Surrogate-model predictions

According to ML-r2SCAN+rVV10, ScN(100) (Fm-3m) on CaTe(100) (Fm-3m) has a work of separation of 0.43 J/m2.